Properties predicted by machine learning (not first-principles results):

- Fr4Cs2Ag6PN3 (R-3m): ML-r²SCAN+rVV10 shifted to the HSE06 gap E_onset (direct absorption, α = 1/μm) 1.8 eV
- InCsO2 (C2/c): ML-r²SCAN+rVV10 shifted to the HSE06 gap E_onset (direct absorption, α = 1/μm) 3.6 eV
- Zn2Be2O2TeSe (P3m1): ML-r²SCAN shifted to the HSE06 gap with spin–orbit coupling E_onset (direct absorption, α = 1/μm) 2.7 eV
- BaCo2Sn2O8 (P21/c): ML-r²SCAN+U shifted to the HSE06 gap E_onset (direct absorption, α = 1/μm) 3.2 eV
- ZnTlB5O10 (P21/c): ML-r²SCAN shifted to the HSE06 gap E_onset (direct absorption, α = 1/μm) 3.7 eV
- Si12H23N2Sb (Cmc21): ML-r²SCAN+rVV10 shifted to the HSE06 gap E_onset (direct absorption, α = 1/μm) 3.5 eV
- Ac2AuSe2O (C2/m): ML-r²SCAN shifted to the HSE06 gap E_onset (direct absorption, α = 1/μm) 1.2 eV
- HgPb2O2BrCl (Cm): ML-r²SCAN+rVV10 shifted to the HSE06 gap E_onset (direct absorption, α = 1/μm) 3.6 eV
- FrMoS2O8 (P-3): ML-r²SCAN+U shifted to the HSE06 gap E_onset (direct absorption, α = 1/μm) 4.9 eV
- Co10Ca12O27 (P1): ML-r²SCAN+U shifted to the HSE06 gap E_onset (direct absorption, α = 1/μm) 2.5 eV
- PdKHP3O10 (C2/c): ML-r²SCAN+U shifted to the HSE06 gap E_onset (direct absorption, α = 1/μm) 2.6 eV
- Be4H7Cl (Pmn21): ML-r²SCAN shifted to the HSE06 gap E_onset (direct absorption, α = 1/μm) 7.2 eV